Estimates, from a fitted model

For each compound: ML-estimated fundamental gap [eV]; ML-estimated formation enthalpy [eV/atom]; ML-estimated Debye temperature θ_D [K]; ML-estimated optical dielectric constant
Ho₃CrBr₇: 1.04 -1.8 165 5.2
Mn₀.₆₅Cd₀.₃₅SiN₂: 3.19 -0.9 623 4.95
GdH₆As₃O₆: 4.36 -1.3 272 3.35
PbTe₀.₆Se₀.₂₁₃₅O₀.₁₃₆₅S₀.₀₅: 0.39 -0.46 161 23.3
LiFeF₄: 3.86 -2.8 461 2.39
SrTe₀.₁S₀.₉: 4.01 -2.4 302 4.43
CuAlCl₃.₈₈Br₀.₁₂: 4.35 -1.5 195 2.75
Co(BiO₃)₂: 0.97 -1.1 337 7.3
S₂Ru₀.₇₁Fe₀.₂₉: 1.07 -0.66 547 13.9
Cs₂Zn₃Te₄: 2.71 -0.9 153 5.7
Ce(AgTe)₃: 0.69 -0.68 157 11.0
Dy₁.₃Sr₀.₇LaO₄ [No. 139]: 5.14 -3.7 395 4.06
SnB₂Cl₂O₃: 4.10 -1.9 351 3.91
Cd₃Te₂Cl₂: 2.57 -0.8 150 5.4
ZnS₀.₉O₀.₁: 3.21 -1.1 341 5.1
LaCd₄Ge₃PSe₁₃: 1.96 -0.66 200 7.2